* VB on top of SiGe (110): ML-r2SCAN interfacial energy per unit area (γ_int) 1.85 J m⁻²
* Pd2B on top of InGaP2 (001): ML-r2SCAN interfacial energy per unit area (γ_int) 0.47 J m⁻²
* Y5Si3 on top of 3C-SiC (110): ML-r2SCAN interfacial energy per unit area (γ_int) 1.79 J m⁻²
* RhPb on top of 6H-SiC (0001): ML-r2SCAN interfacial energy per unit area (γ_int) 0.89 J m⁻²
* ZrB12 on top of BeTe (110): ML-r2SCAN interfacial energy per unit area (γ_int) 1.64 J m⁻²
* HfRh3 on top of InAlP2 (001): ML-r2SCAN interfacial energy per unit area (γ_int) -0.17 J m⁻²
* RhGa on top of H-terminated diamond (111): ML-r2SCAN interfacial energy per unit area (γ_int) 0.22 J m⁻²
* Sn4As3 on top of GaN (10-10): ML-r2SCAN interfacial energy per unit area (γ_int) 1.35 J m⁻²